Estimates from a network trained on simulations for known or invented materials (not first-principles results).

We ran ML-r2SCAN+rVV10 on thorium ditelluride [P4/n] and found that its hole mass is 0.45 m_e.